# Output of a DFT surrogate for possibly hypothetical materials

compound; space group; case; method; directionally averaged lattice thermal conductivity κ_l at 300 K for a monoisotopic composition (Peierls–Boltzmann equation, r2SCAN) [W/mK]
BaGa₂GeTe₅; P2₁, No. 4; temperature: 300; ML-r2SCAN meta-GGA; 0.6